Sr6Ca3Y3Zn8Sn8 (Pc) / ML-DFT (r2SCAN) / daylight through a 10 nm film 24 %
Ca2Hg4GeSi3 (Fmmm) / ML-DFT (r2SCAN) / elastic constant (C66) 13 GPa